Approximate values from a learned model (not first-principles results).

amorphous Ge4Te96; ML-r²SCAN+rVV10 (remark: a learned potential made the glass); mass density ρ$_m$: 5.71 g/cm³
a-SiO$_2$-BaO-Al$_2$O$_3$-Ta$_2$O$_5$ (25 mol% BaO, 8.5 mol% Al$_2$O$_3$ and 5.1 mol% Ta$_2$O$_5$, balance SiO$_2$); ML-r²SCAN+rVV10 (remark: a learned potential made the glass); formation energy E$_f$: -3.14 eV per atom
FrCsK4Sb2 (Fm-3m); ML-r²SCAN and r²SCAN+rVV10; ε$_∞$: 6.06
Ga$_{0.875}$In$_{0.125}$As/In$_{0.1875}$Al$_{0.5}$Ga$_{0.3125}$As$_{0.3125}$Sb$_{0.6875}$ interface, pseudomorphic on GaAs$_{0.25}$Sb$_{0.75}$(001); ML-HSE06 + SOC (remark: this method failed a lab check); hole barrier from the first layer into the second layer: -0.10 eV
FeMoSi (Cmcm), (001) facet; ML-RPBE; adsorption energy of atomic nitrogen at the GGA-RPBE level: -0.90 eV
Y$_8$Ge$_3$PSe$_3$ (R$\bar{3}$m), neutral vacancy on the Y sublattice, μ_Y at the Y-rich limit; ML-r²SCAN+rVV10; formation enthalpy: 2.74 eV
Zr$_2$RaS$_5$ (C2/m), (11$\bar{1}$) facet; ML-r²SCAN; E$_{vac}$ − E$_{VBM}$: 5.64 eV
monolayer ZrS$_2$ contacted by Hf(0001); ML-r²SCAN+rVV10 with HSE06 band edges (remark: this method failed a lab check); n-type Schottky barrier: 0.61 eV